Li9La5Cr12Ge2Ir [R3m] by ML-r2SCAN -> E(lowest non-FM order) − E(FM) -240 meV per magnetic atom
Ba7AgMo2O2 [I4/mmm] by ML-r2SCAN+rVV10 -> elastic tensor component C66 13.7 GPa